{"compound": "CaIrGa", "space_group": "Pnma", "system": "neutral Vac_Ir center, at the Ir-rich extreme", "method": "ML-r2SCAN meta-GGA", "formation energy E_f [eV]": 1.3}
{"compound": "Fe2Pd8Ge", "space_group": "C2/m", "system": "(010) surface plane", "method": "ML-r2SCAN meta-GGA", "work function [eV]": 4.7}
{"compound": "non-crystalline As64Ge13Se23", "method": "ML-r2SCAN meta-GGA", "remark": "a learned potential made the glass", "low-frequency dielectric constant": 14}
{"compound": "Sc2VTe5", "space_group": "R-3m", "method": "ML-HSE06 hybrid DFT", "estimated energy band gap [eV]": 0.0}
{"compound": "Cs3Sc3TeI7Cl9", "space_group": "C2", "method": "ML-r2SCAN+rVV10", "effective mass of holes [m_e]": 4}
{"compound": "BaCuSb", "space_group": "P63/mmc", "method": "ML-r2SCAN meta-GGA", "modulus of rigidity (G) [GPa]": 33}
{"compound": "bilayer AgNH3Br", "method": "ML-r2SCAN+rVV10", "remark": "this method failed a lab check", "interlayer separation energy [J/m²]": 0.33}
{"compound": "1L SnSe contacted by Cu (100)", "method": "ML-r2SCAN+rVV10 with HSE06 band edges", "remark": "this method failed a lab check", "n-SBH [eV]": 0.6}
{"compound": "a-Zn0.6Y0.4O1.2 in contact with GaN", "method": "ML-r2SCAN with hybrid band edges", "remark": "a learned potential made the glass; this method failed a lab check", "conduction band offset (Zn0.6Y0.4O1.2 relative to GaN) [eV]": 0.1}
{"compound": "CaSnO3/LaInO3, pseudomorphic on SrHf0.25Ti0.75O3(001)", "method": "an ML model of a dielectric-dependent hybrid+SOC", "remark": "this method failed a lab check", "conduction band offset (LaInO3 relative to CaSnO3) [eV]": 1.0}
{"compound": "cubic CdSe (110)/monoclinic In2Ge2O7 (010) heterostructure", "method": "ML-r2SCAN+rVV10 with HSE06 band edges", "valence band offset (CdSe relative to In2Ge2O7) [eV]": 2.3}
{"compound": "a-B4Co72Nb15Si9", "method": "ML-r2SCAN meta-GGA", "remark": "a learned potential made the glass; the modulus is about 15% above a fully relaxed glass's", "modulus of elasticity in tension [GPa]": 166}